crystal  symmetry  case  theory  remark  result
Na3Fe(OH)6  R-3c  (11-20) surface plane, from the bulk band edges  ML-r2SCAN+U  -  ionization potential 4.56 eV
Ti6GeBi2  P-62m  -  ML-DFT-PBEsol  -  bulk modulus 118 GPa
Cu4Mo4Os10Pd  R-3m  -  ML-DFT-r2SCAN  -  shear modulus 136 GPa
Mg6PtBi2  P-62m  -  ML-DFT-r2SCAN  -  shear modulus 18.0 GPa
CaAu6In2  C2/m  (0 0 1) surface plane  ML-DFT-PBEsol  -  surface energy 0.79 J/m2
Li3Nd3Te2O12  Ia-3d  (310) surface  ML-DFT-r2SCAN  -  surface energy 1.45 J/m2
In0.8125Al0.1875As/AlAs0.1875Sb0.8125 on InSb(110)  -  -  ML-HSE06 with spin–orbit coupling  this method failed a lab check  electron barrier from the first layer into the second 1.21 eV
amorphous Sm39Ge34Ta27 oxynitride with 34% N  -  -  ML-DFT-HSE06  a learned potential made the glass  predicted gap with tail states 3.68 eV
AuCu on an AlSb(001) substrate  -  -  ML-DFT-r2SCAN  -  interface energy 0.36 J/m²
Mg3Cu2HgGeSe7  P-1  -  ML-DFT-r2SCAN  -  electronic permittivity by r2SCAN 7.73
bismuth  R-3m  dilute Mn dopant  ML-r2SCAN+rVV10  -  heat of solution from its element 1.04 eV
C14H10Br2CuN4  P2_1/c  -  ML-r2SCAN+rVV10  -  electron effective mass 17.3 m_e